Rough figures, taken from calculations and perturbed at random

F hopping via vacancies in LiTaO3 (R3c) (rhombohedral, on O's site, paired with a vacancy of O, charge +1) was studied in approximate r2SCAN, where its diffusion barrier (at least along [1 2 -1]) equals 2.04 eV.
Within approximate r2SCAN, C_O–V_O pair with charge 0 in La2O3 (hexagonal) is found to have an energy barrier for diffusion (excluding formation) (within the (0 0 1) plane) of 0.63 eV.
Within approximate HSE06, O migration by the interstitial mechanism in Si3N4 (P63/m) (β-phase, charge -2) is found to have a hopping barrier for long-range diffusion (along [0 0 1]) of 0.49 eV.
Within approximate r2SCAN, Mo(i), q = 0 in GaAs (zinc-blende) (remark: If the spin changes on the way, to 4 unpaired electrons, the barrier in r2SCAN could be as low as 1.26 eV; If the spin changes on the way, to 4 unpaired electrons, the barrier in HSE06 could be as low as 1.27 eV; If the spin changes on the way, to 2 unpaired electrons, the barrier in r2SCAN in the smaller cell could be as low as 1.69 eV) is found to have an activation energy for migration (in all three dimensions) of 1.97 eV.
Within approximate r2SCAN, migration of interstitial Na in SiGe (F-43m) (ordered zinc-blende, charge +1) is found to have an energy barrier for diffusion (excluding formation) (in all three dimensions) of 1.2 eV.
Within approximate HSE06, Ru interstitial [+2] in Sc2O3 (Ia-3) (bixbyite) (remark: At the highest saddle the closed shell isn't the lowest electronic state; If the spin changes on the way, to 2 unpaired electrons, the barrier in r2SCAN could be as low as 3.01 eV; If the spin changes on the way, to 2 unpaired electrons, the barrier in HSE06 could be as low as 3.08 eV) is found to have a hopping barrier for long-range diffusion (in all three dimensions) of 3.94 eV.
Within approximate r2SCAN, mobile interstitial Zr in charge state +4 in In2O3 (bixbyite) (remark: In r2SCAN a form with the displaced host atom further from the guest, or the host further rearranged, lies up to 0.8 eV below the lowest compact form; The lowest form's or the saddle's largest moves, in the smaller cell and then in HSE06, add up to over 0.8 Å, so HSE06's value is less sure) is found to have a diffusion barrier (in all three dimensions) of 1.51 eV.
Within approximate r2SCAN, interstitially diffusing B in Ni (Fm-3m) (fcc) is found to have a migration barrier (in all three dimensions) of 1.55 eV.
Migration of interstitial nickel in GaN (P63mc) (wurtzite, charge 0) was studied in approximate HSE06, where its migration barrier (within the (0 0 1) plane) equals 0.6 eV.
Within approximate r2SCAN, He in interstitial configuration in the 0 charge state in monoclinic ZrO2 is found to have a migration enthalpy (within the (1 0 0) plane) of 1.12 eV.
The +3 state of Co_int in SrTiO3 (tetragonal, unpaired electrons: 2) was studied in approximate r2SCAN (remark: If the spin changes on the way, to 4 unpaired electrons, the barrier in HSE06 could be as low as 1.76 eV), where its migration energy (in all three dimensions) equals 2.48 eV.
Within approximate r2SCAN, Ag migration by the interstitial mechanism in InP (F-43m) (zinc-blende, charge +1) is found to have an activation energy for migration (in all three dimensions) of 0.44 eV.
The interstitial O atom in charge state 0 in CaF2 (fluorite-type) was studied in approximate HSE06, where its diffusion barrier (in all three dimensions) equals 0.75 eV.
The +3 state of mobile interstitial As in zircon, ZrSiO4 was studied in approximate r2SCAN, where its migration barrier (along [0 0 1]) equals 1.29 eV.
Within approximate r2SCAN, diffusing Sb interstitials, q = +3 in CdTe (F-43m) (zinc-blende) is found to have a migration barrier (in all three dimensions) of 0.78 eV.
Co in interstitial configuration in the 0 charge state in BAs (F-43m) (zinc-blende, unpaired electrons: 1) was studied in approximate HSE06, where its migration barrier (in all three dimensions) equals 1.96 eV.